Machine-learning estimates, not calculations

Crystal & Space group & System & Theory & Binding energy E$_{b}$ for Fermi energy at mid-gap (energy released on pairing) [eV] \\
\hline
hafnium zirconate & Pc & Te-Hf pair ($\mathrm{Te_{O}}$–$\mathrm{Hf_{i}}$), ordered alloy structure & ML-estimated HSE06 & 0.64 \\